Estimates for ideal, clean interfaces

At the ML-r2SCAN+rVV10 level, rhombohedral Sb(0001)/tetragonal MnGa(001) shows a work per unit area to separate the interface into two free surfaces of 1.7 J/m^2.
At the ML-r2SCAN+rVV10 level, Pm-3m ScPt(110) on Cmcm TiSi2(010) shows a work per unit area to separate the interface into two free surfaces of 2.9 J/m^2.
According to ML-r2SCAN+rVV10, orthorhombic GeAsSe(001)/orthorhombic MgSiN2(010) has a work per unit area to separate the interface into two free surfaces of 0.5 J/m^2.
At the ML-r2SCAN+rVV10 level, Fm-3m La(111) on P63/mmc NbSe2(0001) shows a work per unit area to separate the interface into two free surfaces of 2.4 J/m^2.
At the ML-r2SCAN+rVV10 level, Fm-3m Al(100) on R-3m SnSb2Te4(0001) (remark: this method failed a lab check: work of separation) shows a work per unit area to separate the interface into two free surfaces of 0.5 J/m^2.
According to ML-r2SCAN+rVV10, Pm-3n V3Si(110) on P6/mmm YGa2(10-11) has a work per unit area to separate the interface into two free surfaces of 3.3 J/m^2.
At the ML-r2SCAN+rVV10 level, monoclinic TaAs2(20-1)/orthorhombic SrGa2Te4(110) (remark: this method failed a lab check: work of separation) shows a work per unit area to separate the interface into two free surfaces of 0.8 J/m^2.
According to ML-r2SCAN+rVV10, Fm-3m Co2FeAl(110) on Pnma SrNbO3(100) has a work per unit area to separate the interface into two free surfaces of 2.8 J/m^2.
At the ML-r2SCAN+rVV10 level, Ta(110)/Nb2O5(100) (remark: this method failed a lab check: a work of adhesion's change between two substrates) shows a reversible work per unit area to separate the interface into two free surfaces of 3.3 J/m^2.
At the ML-r2SCAN+rVV10 level, P63/mmc Hf(10-10) on I4/mcm SrS2(001) (remark: this method failed a lab check: work of separation) shows a work per unit area to separate the interface into two free surfaces of 3.3 J/m^2.
According to ML-r2SCAN+rVV10, hexagonal HfB2(10-11)/cubic ScAl3(110) has a work per unit area to separate the interface into two free surfaces of 3 J/m^2.
According to ML-r2SCAN+rVV10, Fm-3m Co2FeAl(110) on P6/mmm LaGa2(10-12) has a work per unit area to separate the interface into two free surfaces of 2.5 J/m^2.
At the ML-r2SCAN+rVV10 level, Pnma SrZnO2(001) on P63mc GaN(11-20) shows a work per unit area to separate the interface into two free surfaces of 1.6 J/m^2.
According to ML-r2SCAN+rVV10, Na(110) on YB6(111) (calcium hexaboride structure) (remark: this method has passed no lab check, and failed one on pairs that react) has a reversible work per unit area to separate the interface into two free surfaces of 0.9 J/m^2.
According to ML-r2SCAN+rVV10, tetragonal YSi2(001)/orthorhombic SrZrO3(010) (remark: this method failed a lab check: work of separation) has a work per unit area to separate the interface into two free surfaces of 1.4 J/m^2.
According to ML-r2SCAN+rVV10, orthorhombic Li2PdO2(011)/rhombohedral KErTe2(10-14) has a work per unit area to separate the interface into two free surfaces of 0.7 J/m^2.